Machine-learning estimates, not calculations

{"formula": "TiO2(101) (I4_1/amd)/monoclinic Cu2GeS3(010) junction", "xc": "ML-estimated r2SCAN+rVV10", "interfacial work of separation [J/m2]": 0.96}
{"formula": "cubic LuMg(111)/cubic RbCl(110) junction", "xc": "ML-estimated r2SCAN+rVV10", "remark": "this method failed a lab check: work of separation", "interfacial work of separation [J/m2]": 0.59}
{"formula": "orthorhombic CoB(110)/tetragonal Ta2B(001) junction", "xc": "ML-estimated r2SCAN+rVV10", "interfacial work of separation [J/m2]": 5.94}
{"formula": "hexagonal Hf5Ge3(10-11)/orthorhombic YGe(010) junction", "xc": "ML-estimated r2SCAN+rVV10", "interfacial work of separation [J/m2]": 2.6}
{"formula": "tetragonal MoSi2(001)/tetragonal ZrAl3(101) junction", "xc": "ML-estimated r2SCAN+rVV10", "interfacial work of separation [J/m2]": 3.08}
{"formula": "C2/m Ta2Te3(20-1) on Pm-3n Mo3Ge(110)", "xc": "ML-estimated r2SCAN+rVV10", "interfacial work of separation [J/m2]": 1.69}
{"formula": "Cmce Ga(100) on Fm-3m TaC(100)", "xc": "ML-estimated r2SCAN+rVV10", "interfacial work of separation [J/m2]": 1.32}
{"formula": "Fm-3m TiN(100) on P63/mmc SrCuAs(10-10)", "xc": "ML-estimated r2SCAN+rVV10", "remark": "this method failed a lab check: work of separation", "interfacial work of separation [J/m2]": 1.1}
{"formula": "cubic Fe4N(110)/orthorhombic Ni2Ge(100) junction", "xc": "ML-estimated r2SCAN+rVV10", "interfacial work of separation [J/m2]": 4.23}
{"formula": "tetragonal TiAl(001)/hexagonal ScTe(10-10) junction", "xc": "ML-estimated r2SCAN+rVV10", "interfacial work of separation [J/m2]": 1.54}
{"formula": "cubic HfIr3(110)/trigonal Sb2Te(0001) junction", "xc": "ML-estimated r2SCAN+rVV10", "interfacial work of separation [J/m2]": 3.14}
{"formula": "tetragonal NbTe4(110)/hexagonal Be(0001) junction", "xc": "ML-estimated r2SCAN+rVV10", "interfacial work of separation [J/m2]": 0.53}
{"formula": "P63/mmc Sr(10-11) on C2/m TaAs2(20-1)", "xc": "ML-estimated r2SCAN+rVV10", "interfacial work of separation [J/m2]": 2.24}
{"formula": "trigonal Ti3O(0001)/hexagonal BeO(0001)B junction", "xc": "ML-estimated r2SCAN+rVV10", "remark": "this method failed a lab check: work of separation", "interfacial work of separation [J/m2]": 3.3}
{"formula": "R-3m Ba2NF(01-12) on I4/mcm TlSe(100)", "xc": "ML-estimated r2SCAN+rVV10", "interfacial work of separation [J/m2]": 0.62}
{"formula": "Pd(001)/C-terminated Ti3AlC(111)", "xc": "ML-estimated r2SCAN+rVV10", "remark": "this method has passed no lab check, and failed one on pairs that react", "interfacial work of separation [J/m2]": 4.54}
{"formula": "orthorhombic Ga(001)/monoclinic ZrSe3(001) junction", "xc": "ML-estimated r2SCAN+rVV10", "remark": "this method failed a lab check: work of separation", "interfacial work of separation [J/m2]": 0.68}
{"formula": "cubic Pd(110)/tetragonal Cu2ZnSnSe4(100) junction", "xc": "ML-estimated r2SCAN+rVV10", "remark": "this method failed a lab check: work of separation", "interfacial work of separation [J/m2]": 2.48}
{"formula": "P42/nmc ZrO2(001) on P4/nmm ThOTe(001)", "xc": "ML-estimated r2SCAN+rVV10", "interfacial work of separation [J/m2]": 0.28}
{"formula": "cubic AlAs(100)/tetragonal BaSrTi2O6(110) [perovskite (100)] junction", "xc": "ML-estimated r2SCAN+rVV10", "interfacial work of separation [J/m2]": 1.79}
{"formula": "cubic NdCd(100)/hexagonal La(0001) junction", "xc": "ML-estimated r2SCAN+rVV10", "interfacial work of separation [J/m2]": 1.87}
{"formula": "Im-3m W(111) on I4/mmm Ca4As2O(001)", "xc": "ML-estimated r2SCAN+rVV10", "remark": "this method failed a lab check: work of separation", "interfacial work of separation [J/m2]": 1.62}
{"formula": "Imm2 Cu2SnTe3(010) on I4/mmm WSi2(101)", "xc": "ML-estimated r2SCAN+rVV10", "interfacial work of separation [J/m2]": 1.28}
{"formula": "cubic TaC(100)/orthorhombic TlI(001) junction", "xc": "ML-estimated r2SCAN+rVV10", "remark": "this method failed a lab check: work of separation", "interfacial work of separation [J/m2]": 0.72}
{"formula": "cubic TiN(100)/cubic V3Sb(100) junction", "xc": "ML-estimated r2SCAN+rVV10", "interfacial work of separation [J/m2]": 2.82}
{"formula": "Pm-3m YbPd(111) on Pm-3m LaZn(111)", "xc": "ML-estimated r2SCAN+rVV10", "interfacial work of separation [J/m2]": 2.99}
{"formula": "P-6m2 TaN(10-10) on I4/mcm CuAl2(101)", "xc": "ML-estimated r2SCAN+rVV10", "interfacial work of separation [J/m2]": 2.15}
{"formula": "rhombohedral Ni3Se2(10-11)/tetragonal CuAu(001) junction", "xc": "ML-estimated r2SCAN+rVV10", "interfacial work of separation [J/m2]": 2.21}
{"formula": "rhombohedral CaCN2(11-20)/cubic Ca3PN(110) junction", "xc": "ML-estimated r2SCAN+rVV10", "interfacial work of separation [J/m2]": 0.88}
{"formula": "monoclinic TaON(100)/tetragonal ZnGa2S4(100) junction", "xc": "ML-estimated r2SCAN+rVV10", "interfacial work of separation [J/m2]": 0.81}
{"formula": "cubic Al(100)/hexagonal AgCoO2(0001) junction", "xc": "ML-estimated r2SCAN+rVV10", "remark": "this method failed a lab check: work of separation", "interfacial work of separation [J/m2]": 2.37}
{"formula": "hexagonal NbAu2(10-10)/trigonal Li2CeP2(0001) junction", "xc": "ML-estimated r2SCAN+rVV10", "remark": "this method failed a lab check: work of separation", "interfacial work of separation [J/m2]": 2.32}